ML estimates for materials that may not exist

Task: estimate the ML-r2SCAN+rVV10 with HSE06 band edges result for the NiAl (110)/K-terminated KMgF₃ (001) (cubic perovskite structure) interface.
Answer: electron injection barrier 4.4 eV

Q: What does ML-r2SCAN+rVV10 with HSE06 band edges give for CuAu(101) on ZrSiO4(100) (zircon structure)?
A: The electron injection barrier is 2.2 eV.